Estimated by a model fitted to DFT

ML-r2SCAN+rVV10 predicts that P6₃/mmc AuSn(10-10) on a P4/mbm Hf₃Ge₂(100) substrate has a work of separation of 2.59 J m-2.
ML-r2SCAN+rVV10 predicts that Pm-3m LaPd₃(100) on a Fm-3m KF(100) substrate (remark: this method failed a lab check: work of separation) has a work of separation of 0.49 J m-2.
ML-r2SCAN+rVV10 gives Pm-3m TiRu(110) on a Fm-3m CoSi₂(110) substrate a work of separation of 4.57 J m-2.
ML-r2SCAN+rVV10 gives Pnma YAlO3(001) on F-43m InP(110) a work of separation of 0.87 J m-2.
ML-r2SCAN+rVV10 gives Pnma Ni2Si(001) on P-3m1 MgBe2N2(0001) (remark: this method failed a lab check: work of separation) a work of separation of 1.52 J m-2.
ML-r2SCAN+rVV10 gives P-3m1 ZrTe2(0001) on Fd-3m LuIr2(111) a work of separation of 1.54 J m-2.
ML-r2SCAN+rVV10 predicts that the Tl(0001)/BaO-terminated cubic perovskite-structured BaTiO₃(001) interface (remark: this method failed a lab check: a work of adhesion's change between two substrates) has a work of separation of 0.42 J m-2.
ML-r2SCAN+rVV10 gives P4/nmm BiOI(001) on an I-42d CuInSe₂(110) substrate a work of separation of 0.24 J m-2.
ML-r2SCAN+rVV10 predicts that I4₁/amd WB(001) on a P4₂/mnm Ti₂N(110) substrate has a work of separation of 4.44 J m-2.
ML-r2SCAN+rVV10 gives Pm-3n Mo3Si(100) on P-6m2 WC(11-20) a work of separation of 5.55 J m-2.
ML-r2SCAN+rVV10 gives Fm-3m MgS(100) on I4/mmm BaO2(001) a work of separation of 1 J m-2.
ML-r2SCAN+rVV10 predicts that Fm-3m YSe(100) on a P6₃/mmc Ru(0001) substrate has a work of separation of 2.24 J m-2.
ML-r2SCAN+rVV10 predicts that R-3m LiPb(01-12) on Pm-3n V3Ge(100) has a work of separation of 1.95 J m-2.
ML-r2SCAN+rVV10 gives the Pb(001)/antifluorite-structured Na₂O(110) interface (remark: this method failed a lab check: a work of adhesion's change between two substrates) a work of separation of 0.66 J m-2.
ML-r2SCAN+rVV10 predicts that P6₃/mmc Ti₂GaC(0001) on a Fm-3m Pb(111) substrate has a work of separation of 2.68 J m-2.
ML-r2SCAN+rVV10 predicts that R-3m Ti₈C₅(01-12) on a Pa-3 ZnSe₂(100) substrate (remark: this method failed a lab check: work of separation) has a work of separation of 3.37 J m-2.